These calculated values have been blurred a little, so none is exact

formula & space group & case & method & result \\
\hline
HfZrO4 & Pc & nearest-neighbour configuration of one Ti atom in place of a host Hf atom and substitutional Ga on the Hf site, an ordered alloy & approximate HSE06 & binding energy of the complex formed via Ga_Hf(-1) + Ti_Hf(-2) → Ga_Hf–Ti_Hf(-3) -0.25 eV \\
monoclinic ZrO2 & - & C on O's site next to Sr on Zr's site & approximate HSE06 & binding energy for C_O(0) + Sr_Zr(-2) → C_O–Sr_Zr(-2) -0.02 eV \\
β-Ga2O3 & C2/m & Fe_Ga-Ge_Ga complex & approximate HSE06 & binding energy (positive if they attract) (Fermi level at the conduction band's bottom) 0.56 eV \\
4H-SiC & - & Al substituting for Si paired with substitutional Al on the Si site at nearest-neighbour distance & approximate HSE06 & binding energy (positive if they attract) (Al_Si(-1) + Al_Si(-1) → Al_Si–Al_Si(-2)) -0.69 eV \\